These calculated values have been blurred a little, so none is exact.

The approximate hybrid DFT (HSE06) value of the binding energy (neutral defects, isolated defects minus complex) for a nitrogen-for-oxygen substitution adjacent to a tungsten-for-indium substitution (N_O–W_In) in InGaZnO4 (P2/m, an ordered alloy) is about 1.9 eV.
Based on approximate DFT (r2SCAN), the 3D migration energy barrier Em for Be_i diffusion in zinc-blende ZnSe (q=+2) is estimated at about 1.9 eV.
System: a fluorine-for-nitrogen substitution adjacent to a silicon-for-gallium substitution (F_N–Si_Ga) in alpha-GaN; functional: approximate hybrid DFT (HSE06); binding energy (neutral defects, isolated defects minus complex): -0.2 eV.
Entry for a carbon-for-oxygen substitution adjacent to a lanthanum-for-hafnium substitution (C_O–La_Hf) in HfO2 (Pca21): approximate hybrid DFT (HSE06) (-1/0) thermodynamic transition level below the conduction band edge = 2.85 eV.
If approximate hybrid DFT (HSE06) is used for a nitrogen-for-sulfur substitution adjacent to a nitrogen-for-sulfur substitution (N_S–N_S) in tungstenite (WS2) (P63/mmc), the resulting binding energy (N_S^{0} + N_S^{0} -> (N_S–N_S)^{0}, isolated defects minus complex) is about -0.1 eV.
This section concerns a titanium-for-silicon substitution adjacent to nitrogen at an interstitial site (Ti_Si–N_i) in 4H-SiC (P63mc) (remark: Ti_Si–N_i can rearrange into a lower defect; N_i can rearrange into a lower defect), whose binding energy (neutral defects, isolated defects minus complex) in approximate hybrid DFT (HSE06) is 1.24 eV.
